Estimated by a model fitted to DFT

Within surrogate HSE06, Mo on Hf's site next to a vacancy of O in m-HfO2 (remark: shallow levels aren't counted) is found to have a +2/+1 ionization level above the VBM of 3.34 eV.